Estimated by a model fitted to DFT

Calculations on Im-3m Mo(110) on Pm-3m YZn(111) with estimated r2SCAN+rVV10 yield a work of separation of 3.29 J/m².
Calculations on a Sn(110)/SrAl4O7(110) stack with estimated r2SCAN+rVV10 (remark: this method failed a lab check: work of separation) yield a work of separation of 1.04 J/m².
Calculations on a LaNi2(110)/FeCo(110) stack with estimated r2SCAN+rVV10 yield a work of separation of 3.41 J/m².
Calculations on Pm-3m LiTl(110) on P63/mmc MoTe2(0001) with estimated r2SCAN+rVV10 (remark: this method failed a lab check: work of separation) yield a work of separation of 0.53 J/m².
With estimated r2SCAN+rVV10, we obtain for a Mn3Ga(001)/ScNiBi(110) stack (remark: this method failed a lab check: work of separation) a work of separation of 2.39 J/m².
With estimated r2SCAN+rVV10, we obtain for a Rb3AuO(110)/Li2Te(110) stack a work of separation of 0.63 J/m².
Calculations on La(111) on top of Ta-terminated TaN(10−11) (tungsten carbide structure) with estimated r2SCAN+rVV10 (remark: this method has passed no lab check, and failed one on pairs that react) yield a work of separation of 2.95 J/m².
Calculations on a Nb3B2(110)/tetragonal ZrO2(100) stack with estimated r2SCAN+rVV10 (remark: this method failed a lab check: work of separation) yield a work of separation of 2.16 J/m².